A fitted model's guesses:

amorphous HfYSiOxNy (Hf:Y:Si = 67:19:14, O:N = 80:20) by ML-DFT-r2SCAN (remark: a learned potential made the glass) => total dielectric constant (electronic + ionic) 18.6
P43212 SiO2(001) on R3m BaTiO3(11-20) by ML-r2SCAN+rVV10 with HSE06 band edges => valence band discontinuity ΔEv (positive if higher in SiO2) -1.51 eV
Ca56BeSn7Ge15 (space group #12) by ML-DFT-r2SCAN => intrinsic resistivity at 300 K 116 μΩ cm
Hf3Ti2N2 (space group #194) by ML-DFT-r2SCAN => B0 171 GPa
CuNi7S16 (space group #148) by ML-DFT-r2SCAN => plasma frequency 1.84 eV
Y2Cd2Hg2S7 (space group #217) by ML-DFT-r2SCAN (remark: without LO-TO splitting) => ω_max(Γ) 323 cm⁻¹
PbNb2Te4 bilayer by ML-r2SCAN+rVV10 (remark: this method failed a lab check) => work of separation 0.376 J/m²
spodumene (LiAlSi2O6), aluminum-site niobium (Nb_Al) by ML-DFT-HSE06 (remark: further charges may be stable) => (+1/0) thermodynamic transition level above the valence band edge 4.22 eV